Estimated by a model fitted to DFT

Q: What does estimated HSE06 give for Na at a Si site paired with a H atom at an interstitial site in HfSiO4 in I41/amd (remark: shallow levels aren't counted)?
A: The depth of the -2/-4 level below the CBM is 0.98 eV.

Q: What does ML-predicted HSE06 give for the B_Zr-Zn_Zr complex in Hf0.5Zr0.5O2 in hafnia's polar orthorhombic form, with Hf and Zr in alternate (001) planes (remark: shallow levels aren't counted)?
A: The energy of the +2/+1 transition below the conduction band bottom is 5.25 eV.

Q: What does ML-estimated HSE06 give for Mn on Ga's site next to interstitial Mn in wurtzite GaN in P63mc (remark: shallow levels aren't counted)?
A: The energy of the 0/-1 transition below the conduction band bottom is 0.35 eV.

Q: What does ML-estimated HSE06 give for a nearest-neighbor pair of a Si_Hf substitution and iron in place of one hafnium atom in polar orthorhombic HfO2 (remark: shallow levels aren't counted)?
A: The charge transition level (0/-1) below the conduction band minimum is 4.63 eV.

Task: estimate the ML-predicted HSE06 result for Si on C's site next to interstitial K in diamond (remark: shallow levels aren't counted).
Answer: distance of the +1/-1 level below the conduction band 0.03 eV

Q: What does estimated HSE06 give for In on Ge's site next to a vacancy of Ge in SiGe, ordered as zinc blende (the real alloy is random) (remark: shallow levels aren't counted)?
A: The ε(0/-1) measured down from the conduction band edge is 0.92 eV.

Q: What does ML-predicted HSE06 give for P occupying one O site paired with substitutional F on the O site at nearest-neighbour distance in rutile SnO2 (remark: shallow levels aren't counted)?
A: The energy of the +6/+4 transition below the conduction band bottom is 1.95 eV.

Q: What does surrogate HSE06 give for a nearest-neighbor pair of Sc replacing a Si atom and Bi replacing a Si atom in 4H-SiC (remark: shallow levels aren't counted)?
A: The charge transition level (0/-2) below the conduction band minimum is 0.37 eV.